Q: What does ML-r2SCAN meta-GGA give for the rhenium silicide Re4Si7 (P-4c2)?
A: The m_h is 0.69 mₑ.

Q: What does ML-r2SCAN meta-GGA give for the (331) surface plane of manganese ruthenium arsenide MnRu2As (Fm-3m)?
A: The work function is 4.48 eV.

Q: What does ML-r2SCAN meta-GGA give for the erbium manganese carbide Er2Mn17C3 (R-3m)?
A: The compression modulus is 86 GPa.

Q: What does ML-HSE06 hybrid DFT give for a platinum interstitial (Pt_i) in barium platinum oxide BaPt5O11 (P2_1/c) (remark: further charges may be stable)?
A: The charge-state transition level (0/+1) referenced to the VBM is 1.40 eV.

Q: What does ML-r2SCAN+U and HSE06 give for NaV(SeO4)2 (C2/m)?
A: The electronic dielectric constant is 2.99.

Q: What does ML-r2SCAN on a learned potential's paths give for interstitial nickel diffusion in scandium nickel selenide Sc6NiSe2 (P-62m) (path: the easiest)?
A: The migration energy barrier is 0.97 eV.

Q: What does ML-r2SCAN meta-GGA give for a single Ge ↔ Sn site swap in ordered Ge0.5Sn0.5O2 (I-4) (charge: 0)?
A: The energy cost of swapping two nearby atoms is 0.26 eV.

Task: estimate the ML-HSE06 hybrid DFT result for ZrWMoO8 (zirconium tungsten molybdate) (Ibca).
Answer: predicted electronic band gap 4.19 eV

Q: What does ML-r2SCAN meta-GGA give for TaPO5 (Cm)?
A: The high-frequency dielectric constant ε_∞ (r2SCAN) is 3.49.

Task: estimate the ML-r2SCAN meta-GGA result for the barium vanadium carbide BaVC (C2/m).
Answer: predicted electronic band gap 0.00 eV

Q: What does ML-HSE06 hybrid DFT give for the V-Cr-Mn compound VCr6Mn2 (C2/m)?
A: The predicted electronic band gap is 0.00 eV.

Q: What does ML-r2SCAN+rVV10 give for C24H46O2P2Pt (P-1)?
A: The m_e* is 6.8 mₑ.

Task: estimate the ML-r2SCAN meta-GGA result for the ReO3–4H-SiC(000-1) interface.
Answer: energy per unit interface area -3.18 J/m2

Task: estimate the ML model of a dielectric-dependent hybrid + spin-orbit coupling result for β-In0.5Al1.5O3/β-In0.5Al0.5GaO3, (−201) orientation, at the in-plane lattice constant of β-Ga2O3 (remark: this method failed a lab check).
Answer: valence band offset of the first layer with respect to the second layer -0.47 eV

Task: estimate the ML-r2SCAN+rVV10 result for bilayer HfSe3 (remark: this method failed a lab check).
Answer: work of separation 0.339 J/m2

Task: estimate the ML-r2SCAN meta-GGA result for an amorphous SiO2–HfO2 dielectric stack incorporating a layer of Dy–Ho–O with cation fractions of 50% Dy and 50% Ho (remark: a learned potential made the glass; this method failed a lab check; the HfO2 is largely crystalline).
Answer: ΔV_th -0.361 V

Task: estimate the ML-HSE06 + spin-orbit coupling result for In0.3125Ga0.6875As0.0625Sb0.9375/AlSb0.5As0.5, (110) orientation, at the in-plane lattice constant of Ge (remark: this method failed a lab check).
Answer: conduction band offset of the second layer with respect to the first layer 0.14 eV

Task: estimate the ML-r2SCAN meta-GGA result for the Ba-Zn-Ga-Pt compound Ba4ZnGa2Pt3 (C2/m).
Answer: compression modulus 37.2 GPa

Task: estimate the ML-HSE06 + spin-orbit coupling result for Ga0.875In0.125N/Ga0.75In0.25N, (0001) orientation, at the in-plane lattice constant of Al0.0625Ga0.9375N (remark: this method failed a lab check).
Answer: conduction band offset of the second layer with respect to the first layer -0.32 eV

Task: estimate the ML-HSE06 hybrid DFT result for CrHf2O12P2 (P-1).
Answer: predicted electronic band gap 3.74 eV

Q: What does ML-r2SCAN meta-GGA give for Ga2CdSiAs4 (I-42m) (temperature: 300)?
A: The lattice contribution to the thermal conductivity at 300 K (directional average, single isotope per element, r2SCAN + BTE) is 12.8 W m-1 K-1.

Q: What does ML-r2SCAN+rVV10 give for NbN(100) [Fm-3m] grown on Er2OTe2(001) [P4/nmm] (remark: this method failed a lab check)?
A: The work of separation is 0.73 J/m2.

Task: estimate the ML-r2SCAN meta-GGA result for the Hf-Pd-Pt compound Hf2Pd3Pt3 (Pmmm).
Answer: compression modulus 224 GPa

Q: What does ML-r2SCAN+rVV10 give for the (110) surface plane of magnesium barium sulfide Mg2BaS3 (Cc)?
A: The ionisation energy is 5.37 eV.